Estimates, from a fitted model

# ML-estimated energy gap [electron volts]; ML-estimated highest optical mode frequency [cm-1]; ML-estimated thermal conductivity [W/(m K)]; ML-estimated Young's modulus [GPa]
TaAg0.09Cu2.91Se4: 2.36 277 3.09 51
Cu0.88Ag0.1SbTe1.4O0.6: 0.44 396 0.73 47.7
Nd2Se2.7S0.3: 2.01 238 1.07 83
Cu2 O4 Os1: 0.54 721 4.44 108
Ga2Se1.5Te1.5 [P61, #169]: 1.64 277 1.51 47.9
Br4 Pt1: 1.27 250 1.39 22.4
K2 Nd2 P2 Se9: 2.20 415 0.90 31.1
Tb3LuS6: 2.09 342 1.49 96
ZnO0.99Br0.01 [P63mc, #186]: 3.27 563 31.8 116
Ba2.6Sr0.4V2O8: 3.64 900 1.78 87
Hg1 K2 O8 Sn3: 3.05 723 2.49 98
Bi1 Nb1 O5 Zn1: 3.00 853 1.35 115
Ag6 Br1 P1 Se5: 1.51 378 0.225 29.8
Ag3 Dy2 Li1 Se5: 1.70 258 0.68 59
C14 K1 O40 Ti18 [P-6m2, #187]: 2.04 1316 3.95 130
Li0.9Pr0.1BeAs: 1.21 594 4.40 115
ScTl0.9Cs0.1Te2: 0.67 224 0.84 50
Na0.92K0.08YbS2: 2.68 278 2.37 73
As1 Au1 P2 S6: 1.98 590 1.68 30.3
Be3P2: 1.56 677 19.6 178
Ni2.5Co0.5O4: 1.35 631 7.0 178
B1 Sb1 Si2 [I-42d, #122]: 0.81 738 39.8 164
K3PW3O13: 3.37 1166 1.35 69
CdCu1.84GeSe4Tl0.16: 1.29 270 1.58 60